Estimates only: a machine-learned model predicted what each named method would give, and no value below is a calculation or measurement. Some random noise has been added.

The predicted dopant segregation energy (best interface site relative to the semiconductor interior, negative if the interface is preferred) for the Zn interstitial placed at the CuAl-on-Si(001) interface (remark: an idealized interface), using surrogate r2SCAN, is -1.8 eV.
For a complex of Ni substituting for Al and a single H atom replacing O at nearest-neighbour separation in Al2O3 (C2/m), surrogate HSE06 gives the pair binding energy (neutral charge states, negative if unbound) as about 1.34 eV.
Here the relaxed separation work for the Au(001)-on-RuSi(110) (caesium chloride structure) interface carrying 1 ML of H (remark: this method has passed no lab check, and failed one on pairs that react) is given by surrogate r2SCAN+rVV10 as about 1.4 J/m2.
Within the surrogate HSE06 approximation, the defect-pair binding energy (all species neutral, positive for attraction) for a pair of adjacent defects in monolayer WS2 comprising the Mo adatom and a single Be atom replacing W takes the value 5.0 eV.
The work of separation (relaxed separated slabs minus the joined interface, per unit area, with the impurity on its preferred side) obtained with surrogate r2SCAN for the Zr(0001)/La2O3(0001) (A-type sesquioxide structure) interface with 2.8e14 atoms/cm² of S (remark: not checked against measurements) is 1.4 J/m².
System: the defect in silicon made by adding a single vanadium interstitial to a complex of one vacancy and two Zn on adjoining lattice sites; functional: surrogate HSE06; neutral-interstitial binding energy: 2.54 eV.
With exchange and correlation described by surrogate r2SCAN, the dopant segregation energy (positive if the dopant prefers the semiconductor interior to every interface site) for As on the Si sublattice at the interface of Si(001) with an overlayer of VGe2 (remark: an idealized interface) is -0.9 eV.
Next is substitutional In at the junction of alpha-FeSi2 and Si(001) (remark: an idealized interface), where surrogate r2SCAN puts the interface segregation energy (lowest-energy interface site minus semiconductor bulk site) at -1.82 eV.
The surrogate HSE06 number for the binding energy (neutral pair relative to its separate neutral parts, positive if bound) of a pair of adjacent defects in Ge comprising one Ta atom in an interstitial position and the Be_Ge substitutional defect is about 1.87 eV.
The surrogate HSE06 result for the association energy (energy released on pairing, with all species neutral) of Be occupying one Si site directly beside Sr substituting for Si in silicon is about 2.0 eV.
Going by surrogate r2SCAN, the dopant segregation energy (best interface site relative to the semiconductor interior, negative if the interface is preferred) for substitutional Bi on the Ge site where Ir2Si meets Ge(001) (remark: an idealized interface) should be -1.4 eV.
Using surrogate HSE06, we find that the complex binding energy (sum of the two neutral formation energies minus that of the neutral pair) for Ge at a site normally held by Ga and P substituting for O in adjacent positions in the β-Ga2O3 lattice is about 1.4 eV.
Next is the nearest-neighbour configuration of Si substituting for Al and a single Zn interstitial in θ-Al2O3, where surrogate HSE06 puts the complex binding energy (sum of the two neutral formation energies minus that of the neutral pair) at -0.8 eV.
In the case of LaB6 (relaxed from COD 2104747) on Si(001) with a substitutional Be atom at the interface (remark: an idealized interface), the interfacial dopant segregation energy from surrogate r2SCAN is -1.76 eV.
The value we adopt for the surrogate r2SCAN+rVV10 relaxed work of separation of the Ag(001)/scheelite-type HfGeO4(001) boundary decorated with an amount of O equivalent to 3/4 ML (remark: this method failed a lab check: a work of adhesion's change between two substrates) is about 0.4 J/m2.
